Neural-network predictions

ML-r2SCAN gives strontium nitrate (space group Pa-3) (temperature: 300) a Tr(κL)/3 of the isotopically pure material at 300 K (BTE, r2SCAN functional) of 1.04 W m-1 K-1. ML-DD-RSH-CAM gives Ti on In's site in CdIn4As4Se (space group R3m) (remark: further charges may be stable) an ε(+/0) − Ev of 0.19 eV. ML-r2SCAN predicts that Ca2Rh2Zn3Ir (space group Cm) has a Drude plasma frequency of 3.33 eV. an ML model of a dielectric-dependent hybrid + spin-orbit coupling predicts that β-Al1.25Ga0.75O3/β-Al1.5In0.5O3 on β-Al1.25In0.25Ga0.5O3(001) (remark: this method failed a lab check) has an Ec(second layer) - Ec(first layer) of -0.35 eV. ML-r2SCAN+rVV10 gives amorphous Fe47Si27Hf26 oxynitride with 44% N (remark: a learned potential made the glass) a Young modulus of 131 GPa. ML-r2SCAN predicts that the CdTe (001)–PdCu interface has an interfacial energy γ of 0.45 J/m2. ML-r2SCAN+rVV10 predicts that Pt (111)/B-ended aluminium diboride-structured NbB2 (0001) (remark: this method failed a lab check) has a work of separation (WoS) of 3.93 J/m2. ML-r2SCAN gives the (102) surface of Na7Y2Pd (space group P4/mmm) a surface energy per unit area of 0.34 J/m2. ML-r2SCAN gives Y3Au6Al2 (space group Im-3m) an intrinsic resistivity at 300 K of 68 μΩ cm. ML-HSE06 predicts that CsFeBr2F (space group P21) has an estimated band gap of 3.72 eV. ML-r2SCAN predicts that the AlGaAs2 (110)–TaNi3 interface has an interfacial energy γ of 1.08 J/m2. an ML model of a dielectric-dependent hybrid + spin-orbit coupling predicts that Sr0.5Pb0.5SnO3/PbZrO3 on SrHf0.75Ti0.25O3(001) (remark: this method failed a lab check) has an Ev(first layer) - Ev(second layer) of -0.39 eV. ML-r2SCAN gives TlGa2N3 (space group Cmc21) a hole effective mass of 1.26 m_0. ML-r2SCAN predicts that the (110) surface of lithium tantalate (space group Pbcm) (from the bulk band edges) has an ionization potential of 7.73 eV. ML-r2SCAN gives YCo4P2 (space group P42/mnm) a Drude plasma frequency of 2.56 eV. ML-r2SCAN+rVV10 gives an YCu5 (0001) [P6/mmm]/C (0001) [P63/mmc] stack (remark: this method failed a lab check) a work of interfacial separation of 0.75 J/m2. ML-r2SCAN predicts that the (100) surface of GeSi3O4 (space group I-42m) has an ionization potential of 5.47 eV. ML-r2SCAN with HSE06's shift gives a-Sb41Ge10Si7Se42 (remark: a learned potential made the glass; this method failed a lab check) an estimated Tauc gap of 0.71 eV. ML-r2SCAN+rVV10 with HSE06 band edges gives a ZrTe3 (10-1) [P21/m] contact to Si (100) [Fd-3m] (remark: this method failed a lab check) an electron injection barrier of 0.49 eV. ML-r2SCAN predicts that MgWSiN4 (space group R3) has an electronic part of the relative permittivity at the r²SCAN level of 4.82. ML-HSE06 + spin-orbit coupling predicts that a GaAs/In0.5Al0.375Ga0.125As heterostructure, coherently strained to (110)-oriented Ge (remark: this method failed a lab check) has an Ec(second layer) - Ec(first layer) of -0.04 eV. ML-r2SCAN+rVV10 gives a neutral N monovacancy (VN) in Ta4Ga2N (space group Pbam) (nitrogen chemical potential at its upper limit) an E_f of 3.56 eV. an ML model of a dielectric-dependent hybrid + spin-orbit coupling predicts that a Sr0.5Pb0.5Hf0.75Ge0.25O3/SrZr0.25Sn0.75O3 heterostructure, coherently strained to (001)-oriented SrTiO3 (remark: this method failed a lab check) has an Ec(second layer) - Ec(first layer) of 0.21 eV. ML-r2SCAN predicts that the (101) surface of LiSi2B (space group P42/nmc) (from the bulk band edges) has an ionization potential of 4.02 eV.